Estimates for ideal, clean interfaces

P-62m TaN(10-11) on Fm-3m HfC(100) by ML-estimated r2SCAN+rVV10 → work of separation (WoS) 2.18 J/m²